Surrogate-model predictions

{"formula": "quartz-type germanium(IV) oxide", "case": "nearest-neighbor Ti_Ge–Mg_Ge pair", "xc": "ML-estimated HSE06", "Eb ((Mg_Ge–Ti_Ge)[-] from Mg_Ge[-] + Ti_Ge[0], positive if bound) [eV]": 0.49}
{"formula": "β-trisilicon tetranitride", "case": "nearest-neighbor Mn_i–S_N pair", "xc": "ML-estimated HSE06", "Eb ((S_N–Mn_i)[+] from S_N[+] + Mn_i[0], positive if bound) [eV]": 0.33}
{"formula": "h-boron nitride", "sg": "P6_3/mmc", "case": "nearest-neighbor Hf_B–Ba_B pair", "xc": "ML-estimated HSE06", "Eb ((Ba_B–Hf_B)[2+] from Ba_B[+] + Hf_B[+], positive if bound) [eV]": 0.7}
{"formula": "indium gallium zinc oxide", "sg": "P2/m", "case": "nearest-neighbor W_In–P_Ga pair, an ordered alloy", "xc": "surrogate HSE06", "Eb ((P_Ga–W_In)[3+] from P_Ga[2+] + W_In[+], positive if bound) [eV]": -0.46}
{"formula": "zinc-blende ZnTe", "case": "defect pair of substitutional B on the Zn site and substitutional Nb on the Zn site", "xc": "ML-predicted HSE06", "Eb ((B_Zn–Nb_Zn)[2+] from B_Zn[+] + Nb_Zn[+], positive if bound) [eV]": -0.11}
{"formula": "2H-tungsten(IV) selenide", "sg": "P6_3/mmc", "case": "nearest-neighbor S_Se–N_Se pair", "xc": "ML-estimated HSE06", "Eb (neutral defects, positive if bound) [eV]": -0.01}
{"formula": "monoclinic gallium sesquioxide", "case": "vanadium in an interstitial position adjacent to a gallium interstitial", "xc": "ML-predicted HSE06", "Eb ((Ga_i–vanadium_i)[5+] from Ga_i[3+] + vanadium_i[2+], positive if bound) [eV]": -1.35}
{"formula": "4H-carborundum", "sg": "P6_3mc", "case": "nearest-neighbor O_C–F_C pair", "xc": "surrogate HSE06", "Eb ((F_C–O_C)[+] from F_C[+] + O_C[0], positive if bound) [eV]": 1.34}
{"formula": "rhombohedral lanthanum aluminium oxide", "case": "nearest-neighbor Be_La–Ag_Al pair", "xc": "ML-HSE06", "Eb ((Ag_Al–Be_La)[3-] from Ag_Al[2-] + Be_La[-], positive if bound) [eV]": 0.29}
{"formula": "monoclinic hafnium(IV) oxide", "case": "nearest-neighbor Y_Hf–Re_Hf pair", "xc": "ML-estimated HSE06", "Eb ((Re_Hf–Y_Hf)[-] from Re_Hf[0] + Y_Hf[-], positive if bound) [eV]": 0.08}
{"formula": "anatase titanium(IV) oxide", "sg": "I4_1/amd", "case": "nearest-neighbor Ni_i–Hf_Ti pair", "xc": "ML-HSE06", "Eb ((Hf_Ti–Ni_i)[+] from Hf_Ti[0] + Ni_i[+], positive if bound) [eV]": -0.06}
{"formula": "hexagonal La2O3", "sg": "P-3m1", "case": "F on O's site next to interstitial Co", "xc": "estimated HSE06", "Eb (neutral defects, positive if bound) [eV]": 0.64}
{"formula": "diamond-cubic germanium", "case": "nearest-neighbor Fe_i–Sb_Ge pair", "xc": "estimated HSE06", "Eb (EF at midgap, positive if bound) [eV]": -0.08}
{"formula": "bixbyite diindium trioxide", "sg": "Ia-3", "case": "nearest-neighbor V_O–Mo_In pair", "xc": "ML-estimated HSE06", "Eb (neutral defects, positive if bound) [eV]": 0.37}
{"formula": "wurtzite AlN", "sg": "P63mc", "case": "interstitial Co next to interstitial Ni", "xc": "ML-HSE06", "Eb (EF at the CBM, positive if bound) [eV]": 0.7}
{"formula": "rutile tin(IV) oxide", "sg": "P4_2/mnm", "case": "nearest-neighbor Co_i–Nb_Sn pair", "xc": "ML-predicted HSE06", "Eb ((Nb_Sn–Co_i)[3+] from Nb_Sn[+] + Co_i[2+], positive if bound) [eV]": -0.7}